Predictions of a model fitted to DFT for possibly hypothetical materials

According to ML-r²SCAN+rVV10, Li2Cd2SbI3 [P-4m2] has a bulk elastic modulus of 22.0 GPa. According to ML-r²SCAN+rVV10, a (10-12) slab of lanthanum aluminum selenide LaAl3Se6 [P-31c] has a specific surface energy of 0.46 J/m². According to ML-r²SCAN+rVV10, the strontium zirconium nitride Sr4ZrN4 [P-1] has a formation energy from the elements of -1.17 eV atom⁻¹. At the ML-r²SCAN+rVV10 level, ordered Ca0.5Sr0.5S [P2_1/m] shows a hole mass of 0.90 m_e. At the ML-r2SCAN level, Ga3AlP4 [P-43m] (at 300 K) shows a lattice thermal conductivity κl in the absence of isotopic disorder of 62 W/m·K. At the ML-r²SCAN+rVV10 level, TaIr3(100) on Nb2AlC(0001) (remark: this method failed a lab check) shows an ideal work of separation (W_sep) of 6.38 J/m². According to ML-r2SCAN, KNbO2F2 [P31m] has a r2SCAN electronic dielectric constant of 3.05. According to ML-r²SCAN+rVV10, double-layer MoO2Cl2 (remark: this method failed a lab check) has a work of adhesion (Wad) of 0.199 J/m².